Machine-learning estimates, not calculations

We ran surrogate HSE06 hybrid DFT on F on O's site next to Ni on Hf's site in monoclinic HfO2 [P21/c] (remark: shallow levels aren't counted) and found that its (0/1+) thermodynamic transition level above the valence band edge is 1.19 eV.
We ran ML-predicted HSE06 hybrid DFT on the (Fᵢ–Nᵢ) defect complex in 4H-silicon carbide (remark: shallow levels aren't counted) and found that its (1+/2+) thermodynamic transition level above the valence band edge is 0.85 eV.
We ran ML-HSE06 hybrid DFT on the (Ni_Al–Te_O) defect complex in corundum (alumina) (remark: shallow levels aren't counted) and found that its (3-/2-) thermodynamic transition level below the conduction band edge is 0.54 eV.
When the (Feᵢ–Feᵢ) defect complex in c-silicon is calculated with estimated HSE06 hybrid DFT, the binding energy of the complex (Fermi level at the valence band maximum, positive = bound) is 0 eV.